Calculated results with some random noise added

Formula & System & Method & Binding energy E$_{b}$ (energy released on pairing) for neutral defects [eV] \\
\hline
low quartz (SiO$_{2}$) & Ga–Zr defect pair (GaSi–ZrSi) & approximate HSE06 & -0.49 \\